Properties predicted by machine learning for real and hypothetical materials

formula & symmetry & system & functional & remark & result \\
\hline
Ni$_{2}$CoGa$_{3}$Al$_{6}$Nb$_{2}$ & Pm, no. 6 & - & ML-DFT-r2SCAN & - & RMS Fermi velocity 3.77 ×10⁵ m/s \\
zinc tin antimonide ZnSnSb$_{2}$ & I$\bar{4}$2d, no. 122 & - & ML-r2SCAN+rVV10 and r2SCAN & - & highest e$_{31}$,f under substrate clamping 0.081 C m⁻² \\
ErLi$_{5}$O$_{4}$ & P2/c & - & ML-DFT-HSE06 & 4f levels left out & estimated minimum vertical gap between the valence and conduction bands 6.36 eV \\
AgTh$_{4}$Li$_{4}$Cs$_{3}$Te$_{12}$ & Cmcm, no. 63 & - & ML-r2SCAN shifted to the HSE06 gap & - & optical absorption coefficient for vertical transitions at a wavelength of 589 nm 0.7 per μm \\
Zn$_{2}$HgSe$_{2}$S & Cmc2$_{1}$, no. 36 & La substitutional on Hg, defect formation energy minimized over growth conditions & ML-r2SCAN+rVV10 with HSE06 band edges & further charges may be stable & defect formation energy of the +1 charge state for E$_{F}$ at the valence band edge 0.40 eV \\
lithium magnesium chloride LiMgCl$_{3}$ & R$\bar{3}$, no. 148 & - & ML-DFT-r2SCAN & - & bandgap (r2SCAN, SOC not included) 6.70 eV \\
LiZnSb & P63mc & - & ML-DFT-r2SCAN & - & α$_{e}$ 0.38 \\
intermetallic MnIrCuGa & F$\bar{4}$3m, no. 216 & - & ML-DFT-r2SCAN & - & L* 77.1 \\